Surrogate-model predictions for possibly hypothetical materials (not simulated directly).

At the ML-hybrid DFT (HSE06) level, monoclinic Sr3Ag2Ge4 (space group C2/m) shows an estimated electronic band gap of 0.00 eV.

According to ML-r2SCAN with HSE06's shift, amorphous Fe76Si24 oxynitride with 72% N (remark: a learned potential made the glass; this method failed a lab check) has an estimated optical band gap (Tauc) of 2.98 eV.